Estimates, from a fitted model

# ML-estimated band gap [eV]; ML-estimated bulk modulus K [GPa]; ML-estimated melting temperature [K]
BaC$_{2}$(SO)$_{2}$ (C2/m), 3.6 23 790
CsZn₀.₆W₁.₄O₆, 4.1 45 1200
Sr$_{3}$Al$_{2.76}$Ga$_{0.24}$TaSi$_{2}$O$_{14}$ (P321), 5.6 110 1800
LiBe0.8Mg0.2As, 1.6 53 1500
HfS1.9O0.1 (P-3m1), 2.0 38 1700
LaI$_{0.1}$Br$_{0.9}$O, 5.2 48 1700
CsErCdSe$_{3}$, 2.5 25 1400
GdLuO$_{3}$, 5.8 150 2600